ML estimates (not simulated directly)

According to ML-r2SCAN meta-GGA, a (110)-oriented surface of tetragonal calcium nickel nitride Ca2NiN2 [I4/mmm] has an ionization energy of 3.87 eV.
According to ML-r2SCAN meta-GGA, TiHfNbLu metallic glass (atomic ratio Ti:Hf:Nb:Lu = 50:29:16:5) (remark: a learned potential made the glass) has a formation energy of 0.14 eV/atom.